About these data: all values are estimated by a machine-learned model of the named method and are neither calculated nor measured. Some random noise has been added.

Going by estimated HSE06, the full dissociation energy (cost of separating the cluster into a vacancy and individual dopants, all neutral) for the InC2V complex in Ge (Fd-3m) should be 1.4 eV.
Modelling rhombohedral LaAlO3 containing substitutional C on the O site and an interstitial Mo atom as nearest neighbours (remark: all defects neutral) with estimated HSE06, one finds that the binding energy is about 5.6 eV.
Estimated segregation energy for the Mn interstitial sitting between the Sc2Pt film and the Si(110) surface (remark: an idealized interface) (estimated r2SCAN): about -1.32 eV.
Result for one N atom in place of a host Ge atom at the Ge(001) face beneath a layer of LaS (remark: an idealized interface), estimated r2SCAN level, segregation energy (negative when the best interface site is more stable than a site inside the semiconductor): -1.6 eV.
This section concerns a pair of adjacent defects in LaAlO3 (R-3c) comprising the Sr-on-La substitution and the Ti-on-Al substitution, whose neutral complex binding energy in estimated HSE06 is about 4.27 eV.
Checked the estimated r2SCAN+rVV10 relaxed separation work for Mn5Si3-type Ti5Si3(10-10) covered first with 2.6 atoms of C per square nanometre and then with In(101) (remark: this method has passed no lab check, and failed one on pairs that react) and got 1.62 J/m².
The estimated HSE06 functional places the neutral binding energy (referenced to the two isolated neutral defects, positive if pairing is favoured) for Pd at a site normally held by Si and the Ca-on-Ge substitution in adjacent positions in the SiGe (F-43m) lattice at 1.9 eV.
For reference, the estimated HSE06 complex binding energy (sum of the two neutral formation energies minus that of the neutral pair) for a defect pair in GaP (F-43m) with the Ni_i defect next to Sc substituting for Ga is 0.9 eV.
Method: estimated r2SCAN; property: best-site segregation energy; structure: a single Cl interstitial located at the Si(001)/PtGe (MnP type) boundary (remark: an idealized interface); value: -1.5 eV.
Turning to interstitial N at the interface of HfGe2 on Ge(001) (remark: an idealized interface), the estimated r2SCAN segregation energy (final minus initial energy as the dopant leaves the semiconductor interior for the best interface site) amounts to -2.9 eV.
